* Ti3NbGa2N2 (P3m1): ML-r2SCAN visible light transmittance of a 10 nm film 20.0 %
* Mg4Ir3 (Cm, #8): ML-r2SCAN visible light transmittance of a 10 nm film 20.1 %
* CaAlSb (Cmcm, #63): ML-r2SCAN+rVV10 visible light transmittance of a 10 nm film 32.0 %
* Yb2CuGe6 (C2/m): ML-r2SCAN visible light transmittance of a 10 nm film 21.3 %
* Zr2CdZn2 (I4/mmm, #139): ML-r2SCAN visible light transmittance of a 10 nm film 26.8 %
* Sr6Ge2ON (P21/c, #14): ML-r2SCAN visible light transmittance of a 10 nm film 54.0 %
* NaRhTe2O8 (Cmmm, #65): ML-r2SCAN visible light transmittance of a 10 nm film 73.1 %
* Zr2Co3Ge (P63/mmc, #194): ML-r2SCAN visible light transmittance of a 10 nm film 17.0 %
* InHf5Se8 (R3m, #160): ML-r2SCAN visible light transmittance of a 10 nm film 60.0 %
* BaPt3Al2 (P6/mmm, #191): ML-r2SCAN visible light transmittance of a 10 nm film 38.4 %
* WPt4CuAl2 (R-3m): ML-r2SCAN visible light transmittance of a 10 nm film 23.9 %
* Sc6Ru7Mg16 (Fm-3m, #225): ML-r2SCAN visible light transmittance of a 10 nm film 25.5 %
* Ti6PdP2 (P-62m): ML-r2SCAN visible light transmittance of a 10 nm film 21.9 %
* SrFe8Ni2IrRh (R-3m, #166): ML-r2SCAN visible light transmittance of a 10 nm film 21.1 %
* Ge2MgZn3 (P-3m1): ML-r2SCAN visible light transmittance of a 10 nm film 10.8 %
* Sc13Ag3 (P-6m2, #187): ML-r2SCAN visible light transmittance of a 10 nm film 30.2 %
* HfTiNi (Cmcm, #63): ML-r2SCAN visible light transmittance of a 10 nm film 21.1 %
* La5PTe5 (C2/m, #12): ML-r2SCAN+rVV10 visible light transmittance of a 10 nm film 66.0 %
* PtZnGa (F-43m, #216): ML-r2SCAN visible light transmittance of a 10 nm film 41.0 %
* BaTi2Si2 (C2/m, #12): ML-r2SCAN visible light transmittance of a 10 nm film 29.1 %
* ScCu3 (Imm2, #44): ML-r2SCAN visible light transmittance of a 10 nm film 30.3 %
* Sr3Al8Ag8Au3 (R3m, #160): ML-r2SCAN visible light transmittance of a 10 nm film 28.5 %
* Mg2Cu2Pd (P6/mmm, #191): ML-r2SCAN visible light transmittance of a 10 nm film 39.1 %
* LaAg2Cu2 (P4/nmm): ML-r2SCAN visible light transmittance of a 10 nm film 39.9 %